These calculated values have been blurred a little, so none is exact

| Compound | Symmetry | Case | Method | Remark | Result |
|---|---|---|---|---|---|
| dicopper oxide | Pn3̄m | Li interstitial migration, cuprite, singly positive | approximate HSE06 | - | Em (3D) 0.12 eV |
| SrTiO3 | I4/mcm | La migration by the interstitial mechanism, tetragonal, charge +3 | approximate r2SCAN | In r2SCAN a form with the displaced host atom further from the guest, or the host further rearranged, lies up to 0.8 eV below the lowest compact form | Em (3D) 1.49 eV |
| germanium oxide | P4₂/mnm | F interstitial migration, rutile, singly negative | approximate HSE06 | - | ΔEm ([0 0 1] direction) 0.4 eV |
| ZrO2 | P21/c | Cl migration by the interstitial mechanism, monoclinic, charge -1 | approximate r2SCAN | The r2SCAN search in 240 sites also met a path whose top is at only about 1.1 eV | migration energy in the (1 0 0) plane 2.3 eV |
| titania | P4₂/mnm | Zr interstitial migration, rutile, net charge +4 | approximate r2SCAN | In r2SCAN a form with the displaced host atom further from the guest, or the host further rearranged, lies up to 0.5 eV below the lowest compact form | ΔEm ([0 0 1] direction) 1.58 eV |
| ZnS | F-43m | Ti migration by the vacancy mechanism, zinc-blende, on Zn's site, paired with a vacancy of Zn, charge 0 | approximate r2SCAN | - | Em (3D) 1.26 eV |
| Si2N2O | Cmc21 | Zn migration by the interstitial mechanism, orthorhombic, charge 0 | approximate HSE06 | - | ΔEm ([0 0 1] direction) 0.81 eV |
| indium(III) phosphide | F4̄3m | diffusion of In-site Ti via In vacancies, zinc-blende, doubly negative | approximate r2SCAN | - | Em (3D) 1.57 eV |
| aluminum nitride | P6₃mc | Mg interstitial migration, wurtzite, doubly positive | approximate HSE06 | - | migration energy in the (0 0 1) plane 1.81 eV |
| zinc telluride | F4̄3m | Cl interstitial migration, zinc-blende, singly negative | approximate r2SCAN | - | Em (3D) 0.94 eV |
| boron arsenide | F4̄3m | Zn interstitial migration, zinc-blende, doubly positive | approximate r2SCAN | - | Em (3D) 1.22 eV |
| lanthanum(III) oxide | P3̄m1 | C interstitial migration, hexagonal, doubly negative | approximate r2SCAN | - | migration energy in the (0 0 1) plane 2.3 eV |
| gallia | C2/m | Cu interstitial migration, β-phase, doubly positive, unpaired electrons: 1 | approximate r2SCAN | - | ΔEm ([0 1 0] direction) 0.27 eV |
| hafnium dioxide | P2₁/c | In interstitial migration, monoclinic, singly positive | approximate r2SCAN | - | migration energy in the (1 0 0) plane 1.89 eV |
| yttrium oxyfluoride | R3̄m | diffusion of Y-site B via Y vacancies, rhombohedral, triply negative | approximate r2SCAN | The lowest form's or the saddle's largest moves, in the smaller cell and then in HSE06, add up to over 0.8 Å, so HSE06's value is less sure | migration energy in the (0 0 1) plane 2.76 eV |
| boron nitride | F4̄3m | Hf interstitial migration, zinc-blende, net charge +4 | approximate r2SCAN | - | Em (3D) 4.7 eV |
| SiC | P63mc | N migration by the vacancy mechanism, 4H, on C's site, paired with a vacancy of C, charge +2, unpaired electrons: 1 | approximate r2SCAN | - | migration energy in the (0 0 1) plane 4.13 eV |
| ZnO | P63mc | Be migration by the vacancy mechanism, wurtzite, on Zn's site, paired with a vacancy of Zn, charge -2 | approximate r2SCAN | - | Em (3D) 1.7 eV |
| stannic oxide | P4₂/mnm | diffusion of Sn-site Zr via Sn vacancies, rutile, net charge -4 | approximate HSE06 | - | Em (3D) 3.1 eV |
| SnO | P4/nmm | S migration by the vacancy mechanism, tetragonal, on O's site, paired with a vacancy of O, charge 0 | approximate HSE06 | The lowest form's or the saddle's largest moves, in the smaller cell and then in HSE06, add up to over 0.8 Å, so HSE06's value is less sure | migration energy in the (0 0 1) plane 1.24 eV |
| gold | Fm3̄m | diffusion of Au-site Al via Au vacancies, fcc | approximate r2SCAN | - | Em (3D) 0.02 eV |
| AlAs | F-43m | Br migration by the interstitial mechanism, zinc-blende, charge +1 | approximate r2SCAN | - | Em (3D) 1.35 eV |
| aluminum | Fm3̄m | diffusion of Al-site Pt via Al vacancies, fcc | approximate r2SCAN | - | Em (3D) 0.92 eV |
| scandium(III) oxide | Ia3̄ | S interstitial migration, bixbyite, doubly negative | approximate HSE06 | In r2SCAN a form with the displaced host atom further from the guest, or the host further rearranged, lies up to 1.1 eV below the lowest compact form | Em (3D) 2.33 eV |